Q: What does ML-DFT-r2SCAN give for Eu2Pd3Br [Fmmm]?
A: The optical reflectivity R at 650 nm is 41.1 %.

Task: estimate the ML-DFT-r2SCAN result for MgSc2Zn4Ag3Rh7 [C2/m].
Answer: optical reflectivity R at 650 nm 58.5 %

Q: What does ML-DFT-r2SCAN give for Sc6Ti8In5Sn2Mo3C7 [Cmm2]?
A: The optical reflectivity R at 650 nm is 50.2 %.

Q: What does ML-DFT-r2SCAN give for Fe2Pt2Au [P4/mbm]?
A: The optical reflectivity R at 650 nm is 60.7 %.